# Output of a DFT surrogate for real and hypothetical materials (not simulated directly)

crystal	space group	system	functional	migration barrier [eV]
orthorhombic Pd2Sc	Pnnm, orthorhombic	palladium vacancy hopping, path: the easiest	ML-r2SCAN on a learned potential's paths	0.75
CuAl2Se3S	P1	S migration by the vacancy mechanism, path: the easiest	ML-r2SCAN on a learned potential's paths	1.25
Ca3Tl2Ge2	Immm	Ca migration by the interstitial mechanism, path: the easiest	ML-r2SCAN on a learned potential's paths	0.29
rhombohedral bismuth oxysulphide	R-3m, rhombohedral	interstitial bismuth diffusion, ion charge: 3, path: the easiest	ML-r2SCAN+rVV10 on a learned potential's paths	1.07
Eu4OCl6	P-1	Eu migration by the interstitial mechanism, charge: 2, path: the easiest	ML-HSE06 on a learned potential's paths	1.84
tetragonal Na4HgTe2	P4/mmm, tetragonal	sodium vacancy hopping, ion charge: 1, path: the easiest	ML-r2SCAN+rVV10 on a learned potential's paths	0.33
monoclinic Li2Ni3F8	C2/m, monoclinic	interstitial fluorine diffusion, ion charge: -1, path: the easiest	ML-HSE06 on a learned potential's paths	0.20
BaTaSnSb3	I41md	Sb migration by the interstitial mechanism, path: the easiest	ML-r2SCAN on a learned potential's paths	0.34